# Predictions of a model fitted to DFT for known or invented materials (not simulated directly)

Task: estimate the ML-r2SCAN and HSE06 result for F6MgMn (Cmc21).
Answer: max. polar LO freq. 747 cm⁻¹

Task: estimate the ML-r2SCAN and r2SCAN+rVV10 result for GeLi2Se3 (P-1).
Answer: max. polar LO freq. 378 cm⁻¹

Q: What does ML-r2SCAN+rVV10 and r2SCAN give for BiOS (I4/mmm)?
A: The max. polar LO freq. is 517 cm⁻¹.

Task: estimate the ML-DFT (r2SCAN) result for Zn5Te3O14 (Cmce).
Answer: max. polar LO freq. 810 cm⁻¹